Task: estimate the ML-r2SCAN+rVV10 result for tetragonal CuK2Cl4 in I-42m.
Answer: splitting between the top valence band and the next same-spin band 0.400 eV

Q: What does ML-r2SCAN meta-GGA give for tetragonal NiCaOS in P4/nmm?
A: The splitting between the top valence band and the next same-spin band is 0.032 eV.

Task: estimate the ML-r2SCAN+rVV10 result for tetragonal EuMn2SbBr3 in P4/mmm.
Answer: splitting between the top valence band and the next same-spin band 0.003 eV

Task: estimate the ML-r2SCAN+U result for Sr2CoWO6 in C2/m.
Answer: splitting between the top valence band and the next same-spin band 0.022 eV

Task: estimate the ML-r2SCAN+U result for triclinic BiVO5As in P-1.
Answer: splitting between the top valence band and the next same-spin band 0.008 eV

Q: What does ML-r2SCAN meta-GGA give for triclinic KRu2As4O14 in P-1?
A: The splitting between the top valence band and the next same-spin band is 0.245 eV.

Task: estimate the ML-r2SCAN+U result for La4Cu2GeCO12 in P1.
Answer: splitting between the top valence band and the next same-spin band 0.150 eV

Q: What does ML-r2SCAN+U give for CaY4NiO8 in Cmmm?
A: The splitting between the top valence band and the next same-spin band is 0.169 eV.

Q: What does ML-r2SCAN meta-GGA give for triclinic RhPt2V3Mg2Ca4O18 in P-1?
A: The splitting between the top valence band and the next same-spin band is 0.024 eV.

Task: estimate the ML-r2SCAN+U result for orthorhombic CoGeO3 in Pbca.
Answer: splitting between the top valence band and the next same-spin band 0.002 eV

Q: What does ML-r2SCAN+U+rVV10 give for monoclinic VMgTlBr6 in C2?
A: The splitting between the top valence band and the next same-spin band is 0.092 eV.

Task: estimate the ML-r2SCAN+U result for rhombohedral NiSiF6 in R-3.
Answer: splitting between the top valence band and the next same-spin band 0.000 eV

Q: What does ML-r2SCAN+rVV10 give for triclinic C10H24Cl4CuAs4Se2 in P-1?
A: The splitting between the top valence band and the next same-spin band is 0.199 eV.

Q: What does ML-r2SCAN+U give for NiGeO3 in C2/c?
A: The splitting between the top valence band and the next same-spin band is 0.043 eV.

Q: What does ML-r2SCAN+rVV10 give for LiKNpCl6 in P-31c?
A: The splitting between the top valence band and the next same-spin band is 0.000 eV.

Task: estimate the ML-r2SCAN+U result for SrMnF4 in P21/c.
Answer: splitting between the top valence band and the next same-spin band 0.012 eV